YNi₃Se₆ [C2/m, no. 12] by ML-r2SCAN+rVV10 → sunlight absorbed by an opaque piece 53.1 %
Mg₅Pd₂Al [P6₃/mmc, no. 194] by ML-r²SCAN → sunlight absorbed by an opaque piece 25.1 %